Surrogate-model predictions for possibly hypothetical materials (not simulated directly).

Task: estimate the ML-r2SCAN+rVV10 result for a CNSF₅(011) slab (space group Pnma).
Answer: ionization energy 8.96 eV